Within ML-DFT-HSE06, As on the Ca site in As3CaGaSi in Cc, #9 (remark: further charges may be stable) is found to have a transition level above valence band (+1/0) of 0.58 eV.